hexagonal Zr$_6$NiSn$_2$ [#189] was studied in ML-r2SCAN, where its predicted band gap equals 0.00 eV. Within ML-r²SCAN and r²SCAN+rVV10, monoclinic ZnV$_2$F$_{12}$ [#5] is found to have an electronic permittivity of 2.68. A neutral germanium vacancy (V$_\text{Ge}$) in monoclinic Mn$_4$Ge$_3$S [#12] (Ge-rich) was studied in ML-r2SCAN, where its defect formation energy equals 1.39 eV. Within ML-r2SCAN, melt-quenched amorphous Ga$_2$O$_3$-Al$_2$O$_3$ (molar ratio 60:40) (remark: a learned potential made the glass) is found to have a predicted gap with tail states of 3.41 eV. Within ML-r²SCAN with HSE06 band edges, antisite sulfur on the tellurium sublattice (S$_\text{Te}$) in monoclinic Fe$_6$TeS$_5$ [#12] (remark: further charges may be stable) is found to have a transition level above valence band (+1/0) of 0.24 eV. Within ML-r2SCAN, the amorphous Al$_2$O$_3$–crystalline WNbC$_2$ interface (remark: a learned potential made the glass) is found to have a unrelaxed work of separation of 1.11 J/m². Cu2HgSiSeTe3 [Cm] (at 300 K) was studied in ML-r2SCAN, where its isotopically pure lattice thermal conductivity equals 1.68 W/(m K). Within ML-r²SCAN+rVV10, NiSb$_2$(010) on top of Lu$_2$Si$_2$O$_7$(110), coincidence cell 2 (remark: this method failed a lab check) is found to have a work of separation of 0.42 J/m². monoclinic Ag$_3$Bi$_8$S$_{13}$ [#12] was studied in ML-r²SCAN+rVV10, where its shear modulus equals 18.1 GPa. Within ML-r²SCAN+rVV10, a bilayer of LaAgP2Se6 (remark: this method failed a lab check) is found to have a work of separation of 0.261 J/m². Within ML-r2SCAN, orthorhombic Cu$_2$MgGeSe$_2$S$_2$ [#31] (at 300 K) is found to have an isotopically pure lattice thermal conductivity of 4.2 W/(m K). orthorhombic Li$_3$Mg$_{12}$Al [#57] was studied in ML-r2SCAN, where its plasma energy in r2SCAN equals 5.14 eV. Within ML-r²SCAN+U, orthorhombic Ti$_2$Bi$_3$O$_{10}$ [#65] is found to have a shear modulus of 71 GPa. Within ML-r2SCAN, the P–Se exchange defect in orthorhombic Se$_4$P$_3$ [#63] (charge: 0) is found to have an energy to exchange two nearby atoms of 1.35 eV. orthorhombic FeAl$_5$Te$_3$O$_{18}$ [#35] (temperature: 300) was studied in ML-r2SCAN, where its mean lattice thermal conductivity with one isotope of each element at 300 K by the Boltzmann equation in r2SCAN equals 23.8 W/(m K). the GaP$_{1-x}$Sb$_x$ (x = 0.5625)–AlSb heterointerface grown on InAs$_{0.5}$P$_{0.5}$(001) was studied in ML-HSE06 + spin-orbit coupling (remark: this method failed a lab check), where its hole barrier from the first layer into the second equals 0.11 eV. Within ML-r²SCAN+U and HSE06, triclinic NiAgSb$_2$Mo$_2$O$_{13}$ [#2] is found to have an electronic permittivity of 4.92. Within an ML model of the study of adsorption in HSE06 (starting from r²SCAN's structures), the (110) facet of tetragonal Mo$_2$N (dimolybdenum nitride) [#136] is found to have an adsorption energy of CO by HSE06 of -2.07 eV. the (001) tetragonal ordered TlTe$_{0.75}$Se$_{0.25}$ surface [#140] was studied in ML-r²SCAN+rVV10, where its surface energy equals 0.35 J/m2. bilayer Nb3RhSe8 was studied in ML-r²SCAN+rVV10 (remark: this method failed a lab check), where its work of separation equals 0.356 J/m². the (111) tetragonal HfH$_2$I$_2$Cl$_4$ surface [#124] (from the bulk band edges) was studied in ML-HSE06, where its ionization energy equals 7.05 eV. Within ML-r²SCAN+rVV10, orthorhombic Sn$_2$(BF$_4$)F$_3$ [#50] is found to have a shear modulus of 8.4 GPa. the (10$\bar{1}$4) rhombohedral Cs$_2$MgCdBr$_6$ surface [#166] was studied in ML-r²SCAN+rVV10, where its surface energy equals 0.28 J/m2. orthorhombic Mg$_9$Nb$_3$B$_2$N$_{13}$ [#58] was studied in ML-HSE06, where its predicted band gap equals 2.72 eV.